Within ML-r2SCAN meta-GGA, hexagonal thallic sulfide (space group P61) is found to have an optical dielectric constant of 7.92.
Mg2HgTe3 (space group Fdd2) was studied in ML-r2SCAN meta-GGA, where its clamped-ion permittivity ε_∞ computed with the r2SCAN functional equals 6.61.
tetragonal Li2PS4Tl (space group I-42m) was studied in ML-HSE06 hybrid DFT, where its optical dielectric constant equals 5.16.
Within ML-r2SCAN meta-GGA, monoclinic Am3FeI3Na7O20 (space group P2/m) is found to have a clamped-ion permittivity ε_∞ computed with the r2SCAN functional of 4.40.
Within ML-HSE06 hybrid DFT, trigonal AgAlBr5Li (space group P31c) is found to have an optical dielectric constant of 3.05.
trigonal B2O8Si2Sr (space group P312) was studied in ML-r2SCAN meta-GGA, where its clamped-ion permittivity ε_∞ computed with the r2SCAN functional equals 2.74.
monoclinic AlAs3Rb6 (space group P21/m) was studied in ML-HSE06 hybrid DFT, where its optical dielectric constant equals 5.79.
cubic barium indium tantalate (space group Fm-3m) was studied in ML-r2SCAN meta-GGA, where its clamped-ion permittivity ε_∞ computed with the r2SCAN functional equals 4.31.
cubic Be3HgS4 (space group P-43m) was studied in ML-r2SCAN meta-GGA, where its optical dielectric constant equals 5.77.
Within ML-r2SCAN+U and HSE06, La2NiVO6 (space group R-3) is found to have an optical dielectric constant of 5.18.
Fe2SrO6 (space group C2/m) was studied in ML-r2SCAN+U and HSE06, where its optical dielectric constant equals 5.86.
Within ML-HSE06 hybrid DFT, hexagonal C3In3Sc (space group P63/mmc) is found to have an optical dielectric constant of 10.8.
Within ML-HSE06 hybrid DFT, triclinic Ca5P4V (space group P1) is found to have an optical dielectric constant of 8.8.
Within ML-HSE06 hybrid DFT, triclinic Br3CrRb (space group P-1) is found to have an optical dielectric constant of 3.21.
Within ML-r2SCAN meta-GGA, triclinic C9Gd6Lu4O45Zr6 (space group P-1) is found to have an optical dielectric constant of 3.73.
Within ML-r2SCAN and r2SCAN+rVV10, rhombohedral InSe2Y (space group R3m) is found to have an optical dielectric constant of 8.7.
Within ML-HSE06 hybrid DFT, monoclinic Ag5CaF15Mg3V4 (space group C2/c) is found to have an optical dielectric constant of 3.55.
tetragonal Cl5Fr2NbO (space group I4mm) was studied in ML-HSE06 hybrid DFT, where its optical dielectric constant equals 2.94.
hexagonal platinum diselenide (space group P63mc) was studied in ML-HSE06 hybrid DFT, where its optical dielectric constant equals 14.7.
Cs3MgInSn3 (space group Pm) was studied in ML-r2SCAN meta-GGA, where its clamped-ion permittivity ε_∞ computed with the r2SCAN functional equals 8.9.
Within ML-r2SCAN meta-GGA, trigonal GaO3Ti (space group P-3) is found to have an optical dielectric constant of 5.03.
Within ML-HSE06 hybrid DFT, orthorhombic AgAs2S6TlZn2 (space group I222) is found to have an optical dielectric constant of 6.46.
orthorhombic AcF6In (space group Amm2) was studied in ML-r2SCAN meta-GGA, where its optical dielectric constant equals 2.43.
orthorhombic Mo2O9Sr3Ti (space group F222) was studied in ML-HSE06 hybrid DFT, where its optical dielectric constant equals 6.76.